Machine-learning estimates, not calculations

zinc-blende SiGe (F-43m), B substituting for Ge immediately neighbouring Ge occupying one Si site, an ordered alloy by estimated HSE06 => charge-conserving binding energy for B_Ge(-1) + Ge_Si(0) → B_Ge–Ge_Si(-1) 0.05 eV
zinc-blende AlAs (F-43m), Br on As's site next to Br on As's site by ML-HSE06 (remark: shallow levels aren't counted) => +2/+1 ionization level above the VBM 1.43 eV
zinc-blende GaAs, V_As-Na_i pair by ML-predicted HSE06 => neutral complex dissociation energy 1.55 eV
Si2N2O (Cmc21), Sr_Si substitution paired with a Ni_i interstitial by surrogate HSE06 (remark: shallow levels aren't counted) => transition level above valence band (+1/0) 1.1 eV